All values below are estimates from a machine-learned model of what the named method would give, not calculations or measurements. Some random noise has been added.

If ML-HSE06 is used for Sn on the Ge sublattice directly beside the C interstitial in rutile GeO2, the resulting binding energy (energy released when two neutral defects form a neutral pair) is -1.3 eV.
ML-HSE06 pair binding energy (neutral charge states, negative if unbound) for the nearest-neighbour pair of one Pt atom in an interstitial position and the Ni-on-Sc substitution in bixbyite Sc2O3: about 2.2 eV.
ML-HSE06 puts the pair binding energy (energy of the isolated neutral defects minus that of the neutral pair) for a single S interstitial immediately neighbouring the V_O defect in bixbyite Y2O3 at 7.5 eV.
Density functional theory with ML-r2SCAN+rVV10 puts the relaxed film-substrate work of separation for the Sc(0001)/CrB-type VB(101) junction incorporating an amount of S equivalent to 1/4 ML (remark: this method has passed no lab check, and failed one on pairs that react) at 3.86 J/m².
What does ML-r2SCAN+rVV10 give for the work of separation (relaxed, with the impurity staying on whichever surface gives the lower energy) of Mo(110) in contact with TaN-ended ε-Fe2N-type Ta2N(10-11) across an interface containing 10.6 atoms/nm² of S (remark: this method has passed no lab check, and failed one on pairs that react)? about 1.5 J/m².
The predicted pair binding strength (energy by which the neutral pair lies below its separate neutral constituents) for the 1NN complex of substitutional Cl on the O site with the Ga_In substitutional defect in In2O3 (Ia-3), using ML-HSE06, is 0.7 eV.
For the relaxed adhesion energy (work per area to split the interface, minimized over which surface keeps the impurity) for B-ended VB2(0001) (aluminium diboride structure) coated with Pb(111), with Ti at 0.57 monolayer coverage at the boundary (remark: this method has passed no lab check, and failed one on pairs that react), the ML-r2SCAN+rVV10 value is about 2.5 J/m².
